Compound & Symmetry & Theory & Result \\
\hline
tetragonal Cu₅Y₄ & I4/mmm, no. 139 & ML-r²SCAN & lowest plasmon frequency 12.5 eV \\
rhombohedral Al₆ZnCu₁₂ & R3̄, no. 148 & ML-r²SCAN & lowest principal unscreened plasma frequency 6.54 eV \\
trigonal Co₂Sb₂O₇ & P3₁21, no. 152 & ML-r2SCAN+U & valence-band separation E_v1 − E_v2 within the VBM spin channel 0.007 eV \\
orthorhombic Sc₂O₂S & Cmcm, no. 63 & ML-r2SCAN shifted to the HSE06 gap & n_∞ 2.33 \\
orthorhombic CsH₃S & Pmm2, no. 25 & ML-r2SCAN+rVV10 & electron effective mass along [001] 0.73 m_e \\
SrTi4O9 & Pnc2 & ML-r²SCAN & E_coh per atom 6.66 eV/atom \\
orthorhombic Ga₂AgSc & Cmcm, no. 63 & ML-r²SCAN & inverse volume compressibility 94 GPa \\
Y3SnC3 & Cmcm & ML-r²SCAN & elastic constant C44 57.5 GPa \\